ML-DFT (r2SCAN) gives ScZr3As2Sb2 (P3m1, #156) a ΔE_f of -1.2 eV atom⁻¹.

ML-r²SCAN+rVV10 predicts that glassy niobium-silicon-arsenic (26 at.% Nb, 37 at.% Si and 37 at.% As) (remark: a learned potential made the glass) has a mass density ρ_m of 5.4 g cm⁻³.

ML-hybrid DFT (HSE06) gives N_O in CuRhO2 (R-3m, #166) (remark: further charges may be stable) an ε(0/-) − E_v of 0.8 eV.

ML-HSE06 on a learned potential's paths predicts that O migration by the vacancy mechanism in Be2FeTaO6 (P21/c) (charge: -2, path: the easiest) has an activation energy for migration of 1.3 eV.

ML-DFT (r2SCAN) gives LiYSi2O6 (C2/c, #15) a predicted bandgap energy of 6.0 eV.

ML-DFT (r2SCAN) predicts that Co2Si on Si(001), with segregated Ir has an interfacial energy σ of 0.5 J m-2.

an ML model of a learned potential predicts that glassy silicon-arsenic-sulfur (13 at.% Si, 28 at.% As and 59 at.% S) has a ρ_mass of 2.5 g cm⁻³.

ML-r²SCAN, quasi-harmonic to first order predicts that Mn7Ni4Mg5 (P-43m) has a mean linear thermal expansion coefficient at 300 K from r2SCAN of 16 ppm/K.

ML-HSE06+SOC gives the AlAsP (P content 68.75%)/GaAs heterojunction, coherently strained to (001)-oriented In0.0625Al0.9375As (remark: this method failed a lab check) an E_c(second layer) - E_c(first layer) of 0.2 eV.

an ML model of a dielectric-dependent hybrid+SOC gives the β-AlGaO3/β-(In0.125Ga0.875)2O3 heterojunction, coherently strained to (010)-oriented β-Al1.25Ga0.75O3 (remark: this method failed a lab check) an E_v(first layer) - E_v(second layer) of 0.0 eV.

ML-HSE06+SOC gives the AlP/Al0.75Ga0.25As0.8125P0.1875 heterojunction, coherently strained to (110)-oriented GaAs (remark: this method failed a lab check) an E_c(second layer) - E_c(first layer) of 0.4 eV.

ML-DFT (r2SCAN) gives ErPt3 on top of CdS (0001) an interfacial energy σ of 0.2 J m-2.